Estimates for ideal, clean interfaces

CoSi (100) grown on MoB (001) | ML-r²SCAN+rVV10 | interfacial work of separation: 4.01 J/m^2